{"compound": "LaLuO3/BaTiO3 interface grown on AgSbO3(001)", "method": "an ML model of a dielectric-dependent hybrid with spin–orbit coupling", "remark": "this method failed a lab check", "conduction band offset (BaTiO3 relative to LaLuO3) [eV]": -3.5}
{"compound": "SrTi0.5Ge0.5O3/KTaO3 interface grown on BiScO3(001)", "method": "an ML model of a dielectric-dependent hybrid with spin–orbit coupling", "remark": "this method failed a lab check", "conduction band offset (KTaO3 relative to SrGe0.5Ti0.5O3) [eV]": -0.9}
{"compound": "Bi0.5La0.5ScO3/PbTi0.75Zr0.25O3 interface grown on CaTiO3(001)", "method": "an ML model of a dielectric-dependent hybrid with spin–orbit coupling", "remark": "this method failed a lab check", "conduction band offset (PbZr0.25Ti0.75O3 relative to La0.5Bi0.5ScO3) [eV]": -1.2}
{"compound": "Sr0.5Pb0.5Zr0.75Hf0.25O3/Sr0.5Ba0.5HfO3 interface grown on SrSnO3(001)", "method": "an ML model of a dielectric-dependent hybrid with spin–orbit coupling", "remark": "this method failed a lab check", "conduction band offset (Ba0.5Sr0.5HfO3 relative to Sr0.5Pb0.5Zr0.75Hf0.25O3) [eV]": 0.6}
{"compound": "β-In0.5Al1.5O3/β-Ga2O3 interface grown on β-Al0.25In0.5Ga1.25O3(010)", "method": "an ML model of a dielectric-dependent hybrid with spin–orbit coupling", "remark": "this method failed a lab check", "conduction band offset (β-Ga2O3 relative to β-Al1.5In0.5O3) [eV]": -0.9}
{"compound": "AgNbO3/BiSc0.75Al0.25O3 interface grown on Ba0.5Ca0.5HfO3(001)", "method": "an ML model of a dielectric-dependent hybrid with spin–orbit coupling", "remark": "this method failed a lab check", "conduction band offset (BiAl0.25Sc0.75O3 relative to AgNbO3) [eV]": 1.1}
{"compound": "Pb0.5Ca0.5SnO3/YScO3 interface grown on SrTi0.75Ge0.25O3(001)", "method": "an ML model of a dielectric-dependent hybrid with spin–orbit coupling", "remark": "this method failed a lab check", "conduction band offset (YScO3 relative to Ca0.5Pb0.5SnO3) [eV]": 2.5}
{"compound": "Ca0.5Ba0.5TiO3/PbTi0.75Hf0.25O3 interface grown on Ba0.5Sr0.5Zr0.25Ge0.75O3(001)", "method": "an ML model of a dielectric-dependent hybrid with spin–orbit coupling", "remark": "this method failed a lab check", "conduction band offset (PbHf0.25Ti0.75O3 relative to Ba0.5Ca0.5TiO3) [eV]": 0.0}
{"compound": "BaSnO3/YLu0.5Sc0.5O3 interface grown on YInO3(001)", "method": "an ML model of a dielectric-dependent hybrid with spin–orbit coupling", "remark": "this method failed a lab check", "conduction band offset (YSc0.5Lu0.5O3 relative to BaSnO3) [eV]": 3.9}
{"compound": "LaInO3/BaSn0.5Zr0.5O3 interface grown on K0.5Ag0.5TaO3(001)", "method": "an ML model of a dielectric-dependent hybrid with spin–orbit coupling", "remark": "this method failed a lab check", "conduction band offset (BaZr0.5Sn0.5O3 relative to LaInO3) [eV]": 1.2}
{"compound": "AgNbO3/YLuO3 interface grown on NdGaO3(001)", "method": "an ML model of a dielectric-dependent hybrid with spin–orbit coupling", "remark": "this method failed a lab check", "conduction band offset (YLuO3 relative to AgNbO3) [eV]": 3.9}
{"compound": "β-Ga0.75Al1.25O3/β-Al0.75In0.5Ga0.75O3 interface grown on β-Al1.25Ga0.75O3(010)", "method": "an ML model of a dielectric-dependent hybrid with spin–orbit coupling", "remark": "this method failed a lab check", "conduction band offset (β-Al0.75In0.5Ga0.75O3 relative to β-Al1.25Ga0.75O3) [eV]": -1.6}
{"compound": "KNb0.75Ta0.25O3/BiScO3 interface grown on Ba0.5Sr0.5Zr0.25Hf0.75O3(001)", "method": "an ML model of a dielectric-dependent hybrid with spin–orbit coupling", "remark": "this method failed a lab check", "conduction band offset (BiScO3 relative to KTa0.25Nb0.75O3) [eV]": 0.9}
{"compound": "KSb0.5Ta0.5O3/Pb0.5Sr0.5TiO3 interface grown on Ba0.5Pb0.5Hf0.25Sn0.75O3(001)", "method": "an ML model of a dielectric-dependent hybrid with spin–orbit coupling", "remark": "this method failed a lab check", "conduction band offset (Sr0.5Pb0.5TiO3 relative to KTa0.5Sb0.5O3) [eV]": -0.8}
{"compound": "LaY0.5In0.5O3/KNb0.5Ta0.5O3 interface grown on KNbO3(001)", "method": "an ML model of a dielectric-dependent hybrid with spin–orbit coupling", "remark": "this method failed a lab check", "conduction band offset (KTa0.5Nb0.5O3 relative to LaIn0.5Y0.5O3) [eV]": -3.1}
{"compound": "LaGaO3/CaHfO3 on GdScO3(001)", "method": "an ML model of a dielectric-dependent hybrid with spin–orbit coupling", "remark": "this method failed a lab check", "conduction band offset (CaHfO3 relative to LaGaO3) [eV]": 0.8}